Surrogate-model predictions

{"formula": "wurtzite AlN", "sg": "P63mc", "case": "Se on N's site next to interstitial K", "xc": "ML-HSE06", "remark": "shallow levels aren't counted", "donor ionization energy (+/0) [eV]": 0.95}